Formula; Space group; Method; Result
rhombohedral GaIn2Ag4Ca; No. 166; ML-r2SCAN; predicted energy band gap 0.00 eV
cubic SrCl2(111) on monoclinic Nb2O5(100), coincidence cell 2; -; ML-r²SCAN+rVV10 with HSE06 band edges; hole barrier from the film into the substrate 0.67 eV